Estimates for ideal, clean interfaces

At the ML-predicted r²SCAN+rVV10 level, Ho(101̄0) with a TaB(111) overlayer shows a work of interfacial separation of 3.58 J m⁻².
At the ML-predicted r²SCAN+rVV10 level, I4/m Hf5Te4(110) on Fm-3m Cu(110) shows a work of interfacial separation of 1.97 J m⁻².
According to ML-predicted r²SCAN+rVV10, Ag(001) in contact with bixbyite-type In₂O₃(110) (remark: this method failed a lab check: a work of adhesion's change between two substrates) has a work of separation (WoS) of 1.27 J m⁻².
At the ML-predicted r²SCAN+rVV10 level, Pm-3m ThTe(110) on Fm-3m CaSe(100) (remark: this method failed a lab check: work of separation) shows a work of interfacial separation of 0.64 J m⁻².